## amorphous aluminum titanium oxide (Ti/(Al+Ti) = 0.36)
ML-r²SCAN+rVV10 results
remark: a learned potential made the glass
formation energy: -3.25 eV per atom